Output of a DFT surrogate for real and hypothetical materials

| Formula | Space group | Method | Universal anisotropy index A^U |
|---|---|---|---|
| cobalt manganese chromium carbide (Co₃MnCr₂C₂) | #156 | ML-r2SCAN | 0.23 |